| Compound | Space group | Functional | Result |
|---|---|---|---|
| cubic FeGa3 intermetallic | Pm-3m | ML-DFT-r2SCAN | plasma frequency 3.31 eV |
| hexagonal strontium platinum boride (SrPt6B2) | P6/mmm | ML-DFT-r2SCAN | plasma frequency 4.90 eV |
| Ba2AgS3Ge4 | P-4m2 | ML-DFT-r2SCAN | plasma frequency 3.56 eV |
| cubic WIr2Cu intermetallic | Fm-3m | ML-DFT-r2SCAN | plasma frequency 5.62 eV |
| MnNi15Ge4 | P4/mmm | ML-DFT-r2SCAN | plasma frequency 2.18 eV |
| orthorhombic La7CeGa7Ni21 intermetallic | Imma | ML-DFT-r2SCAN | plasma frequency 1.93 eV |
| tetragonal V3NiTi2 intermetallic | P4/mmm | ML-DFT-r2SCAN | plasma frequency 3.31 eV |
| orthorhombic Nb3W2Mn intermetallic | Cmmm | ML-DFT-r2SCAN | plasma frequency 5.01 eV |
| orthorhombic Mo2Rh3Sc3 intermetallic | Pmmm | ML-DFT-r2SCAN | plasma frequency 4.09 eV |
| orthorhombic tantalum cobalt boride (TaCo2B) | Pnma | ML-DFT-r2SCAN | plasma frequency 1.78 eV |
| hexagonal CoRu3 intermetallic | P-6m2 | ML-DFT-r2SCAN | plasma frequency 6.15 eV |
| orthorhombic tungsten molybdenum carbide (WMoC) | Pca21 | ML-DFT-r2SCAN | r2SCAN plasma frequency 4.72 eV |
| orthorhombic iridium cobalt germanide (Ir2CoGe) | Fmmm | ML-DFT-r2SCAN | plasma frequency 3.24 eV |
| monoclinic NSiZr4 | P2/m | ML-DFT-r2SCAN | plasma frequency 3.06 eV |
| orthorhombic cobalt copper germanide (Co2CuGe2) | Pmma | ML-DFT-r2SCAN | plasma frequency 4.20 eV |
| monoclinic Ni3PdSi4TiZr2 | Pm | ML-DFT-r2SCAN | plasma frequency 1.36 eV |
| monoclinic Mg6Zn5 intermetallic | C2/m | ML-DFT-r2SCAN | plasma frequency 5.92 eV |
| tetragonal molybdenum technetium germanide (Mo2Tc5Ge2) | I4/mmm | ML-DFT-r2SCAN | plasma frequency 4.68 eV |
| hexagonal lanthanum cobalt sulfide (La5Co3S) | P63/mcm | ML-DFT-r2SCAN | plasma frequency 1.68 eV |
| rhombohedral Al4Co15Sc6Ta6V4 | R-3m | ML-DFT-r2SCAN | plasma frequency 1.86 eV |
| Rh5InTe | P4/mmm | ML-DFT-r2SCAN | plasma frequency 4.01 eV |
| hexagonal SrLa3Rh intermetallic | P63/mmc | ML-DFT-r2SCAN | plasma frequency 2.16 eV |
| tetragonal At3C2NiNpSm | I-42m | ML-DFT-r2SCAN | r2SCAN plasma frequency 1.49 eV |
| Sr2RhPtAl4 | C2/m | ML-DFT-r2SCAN | plasma frequency 3.93 eV |
| orthorhombic AlO2Pt5 | Pbam | ML-DFT-r2SCAN | plasma frequency 2.83 eV |
| hexagonal AgSbTe3 | P63/mmc | ML-r²SCAN+rVV10 | plasma frequency 3.79 eV |
| monoclinic Ta4CrRh intermetallic | P2/m | ML-DFT-r2SCAN | plasma frequency 4.22 eV |
| tetragonal TaMoNi6 intermetallic | P4/mmm | ML-DFT-r2SCAN | plasma frequency 3.47 eV |
| tetragonal strontium copper silver phosphide (Sr2Cu3AgP4) | P-4m2 | ML-DFT-r2SCAN | plasma frequency 4.29 eV |
| rhombohedral In4Pd5Sn4 intermetallic | R3m | ML-DFT-r2SCAN | plasma frequency 5.41 eV |
| ScMgRhIn3 | Pmma | ML-DFT-r2SCAN | plasma frequency 3.62 eV |
| rhombohedral Ca4N11Nb5TiZn | R-3m | ML-DFT-r2SCAN | plasma frequency 3.64 eV |